Estimated by a model fitted to DFT

film of hexagonal CdS(11-20) on InSe(0001) (P-6m2)
functional: ML-predicted r2SCAN+rVV10
work of separation: 0.2 J/m²

film of cubic PdGa(100) on cubic SiC<sub>2</sub>N<sub>4</sub>(100)
functional: ML-predicted r2SCAN+rVV10
remark: this method failed a lab check: work of separation
work of separation: 0.8 J/m²

film of cubic ScNi<sub>2</sub>(110) on hexagonal Mg(0001)
functional: ML-predicted r2SCAN+rVV10
work of separation: 2.6 J/m²

film of rhombohedral MoB<sub>2</sub>(01-12) on hexagonal LiNbO<sub>2</sub>(0001)
functional: ML-predicted r2SCAN+rVV10
remark: this method failed a lab check: work of separation
work of separation: 1.5 J/m²

Fm-3m NaCl(110) on F-43m ZnS(110)
functional: ML-predicted r2SCAN+rVV10
work of separation: 0.7 J/m²

film of orthorhombic HfGe<sub>2</sub>(001) on cubic PrHg(110)
functional: ML-predicted r2SCAN+rVV10
work of separation: 1.9 J/m²

film of cubic TbAs(100) on tetragonal SrTiN<sub>2</sub>(001)
functional: ML-predicted r2SCAN+rVV10
remark: this method failed a lab check: work of separation
work of separation: 0.7 J/m²

film of tetragonal Pa(110) on orthorhombic Ni<sub>3</sub>B(010)
functional: ML-predicted r2SCAN+rVV10
work of separation: 5.4 J/m²